Machine-learning estimates for materials that may not exist (not first-principles results)

ML-DFT (r2SCAN) run on Zn₄In₁₆Cu₃AgS₃₂ (space group R3m) finished: widest phonon gap = 14 cm-1
ML-DFT (r2SCAN) run on LaYNi₄Ga₂ (space group P6̄m2) finished: states at Fermi level = 0.62 per eV per atom
ML-DFT (r2SCAN) run on CaScTe₂ (space group R3̄m) finished: least unscreened plasma energy over polarisations = 2.69 eV
ML-r²SCAN+rVV10 run on copper(111)/strontium tungstate (001) interface finished: interface dipole = 1.13 eV
ML-hybrid DFT (HSE06) run on Ba3Lu2MoO9 (space group P-3m1) finished: predicted least direct gap = 3.07 eV
ML-DFT (r2SCAN) run on WTiSi (space group Cmce) finished: interband ε2 (0.5 eV) = 67
ML-PBEsol+U run on Ce₂HgBi₂SeS₈ (space group Ama2) finished: reflectance below the gap = 0.286
ML-DFT (r2SCAN) run on In₂Ga₂PtAu (space group I4̄3m) finished: interband ε2 (1.25 eV) = 23.2
ML-DFT (r2SCAN) run on PdAg₄Mg₃ (space group C2/m) finished: formation energy with spin-orbit coupling = -0.25 eV/atom
ML-DFT (r2SCAN) run on Hf4PtGaC2 (space group P-6m2) finished: resistivity times mean free path along worst axis = 48.1 ×10⁻¹⁶ Ω m²
ML-r²SCAN+U run on CoRh₃O₆ (space group C2) finished: volume = 10.7 Å³ per atom
ML-DFT (r2SCAN) run on Sc₃Cu₂Ga (space group P4/mmm) finished: absorption of a small sphere in water (400 to 700 nm) = 19.3 μm²/μm³